Predictions of a model fitted to DFT (not simulated directly)

With ML-DFT (r2SCAN), we obtain for Bi2SiO5 (Pnma) a high-frequency dielectric constant ε<sub>∞</sub> of 4.62.
With ML-r2SCAN+U, we obtain for Ca2Sn(BSe3)2 (P-1) a hole eff. mass of 0.97 m₀.
With ML-DFT (r2SCAN), we obtain for PtIrZn<sub>6</sub> (Pmm2) a formation enthalpy of -0.33 eV per atom.
With ML-DFT (r2SCAN), we obtain for Bi in dilute solid solution in copper (Fm-3m) an E<sub>sol</sub> relative to the pure solute element of 1.93 eV.
Calculations on the Ga<sub>0.4375</sub>In<sub>0.5625</sub>As–GaSb heterointerface, pseudomorphic on InP(001) with ML-HSE06+SOC (remark: this method failed a lab check) yield a conduction band offset E<sub>c</sub>(GaSb) − E<sub>c</sub>(In<sub>0.5625</sub>Ga<sub>0.4375</sub>As) of 0.89 eV.
Calculations on P4/nmm Ba2OTe(001) on P4/nmm Bi2OS2(001) with ML-r2SCAN+rVV10 (remark: this method failed a lab check) yield a work of interfacial separation of 0.45 J/m2.
Calculations on Cmcm Zr3AlN(001) on Pnma NiGe(011) with ML-r2SCAN+rVV10 (remark: this method failed a lab check) yield a work of interfacial separation of 3.01 J/m2.
With ML-hybrid DFT (HSE06), we obtain for Ta<sub>2</sub>MoC<sub>3</sub> (P-3m1) an estimated electronic band gap of 0.00 eV.
Calculations on SrBeCd<sub>3</sub>Se<sub>6</sub> (Pa-3) with ML-HSE06, on the structure from r2SCAN yield a high-frequency dielectric constant (HSE06) of 6.38.
With ML-DFT (r2SCAN), we obtain for TaInO<sub>4</sub> (I4<sub>1</sub>/amd) an optical dielectric constant calculated with r2SCAN of 4.64.
With ML-r2SCAN+rVV10 with HSE06 band edges, we obtain for Sn(100) on AlF3(10−10) (rhombohedral trifluoride structure) an electron injection barrier of 1.94 eV.
Calculations on the neutral palladium vacancy in Ba<sub>2</sub>NiPdSb<sub>2</sub> (P-6m2) (Pd-rich) with ML-DFT (r2SCAN) yield a formation energy E<sub>f</sub> of 1.00 eV.